ML-r2SCAN+rVV10 gives the (100) surface plane of SnBiO3F (P2_1/c) an E_vac − E_VBM of 7.3 eV. ML-DFT-r2SCAN gives the (100) surface plane of LiLaFe2O4 (P4_2/mmc) an E_vac − E_VBM of 3.3 eV. ML-r2SCAN with HSE06's shift predicts that non-crystalline Si0.87Ba0.13O0.99N0.58 (remark: a learned potential made the glass; this method failed a lab check) has a predicted Tauc-plot optical bandgap of 5.1 eV. ML-r2SCAN with hybrid band edges gives the amorphous Ti0.6Nb0.4O2.2/SiGe heterojunction (remark: a learned potential made the glass; this method failed a lab check) an electron injection barrier of 0.5 eV. ML-DFT-HSE06 gives InTi16Si6O44(PO4) (C2) a predicted bandgap energy of 4.3 eV. ML-r2SCAN+rVV10 gives dilute-limit Co incorporation in elemental bismuth (Bi) (R-3m) a solution energy referenced to the solute's elemental chemical potential of 2.3 eV. ML-DFT-r2SCAN gives ordered Cd0.125Mg0.75Zn0.125O (Pmc2_1) a bulk modulus B_0 of 145 GPa. ML-DFT-r2SCAN gives MnNi3Zn12 (P4/mmm) an ω_p of 6.0 eV.